{"formula": "MgFe2S4", "sg": "No. 227", "xc": "ML-r²SCAN", "remark": "without LO-TO splitting", "highest Γ-point phonon frequency [cm-1]": 380}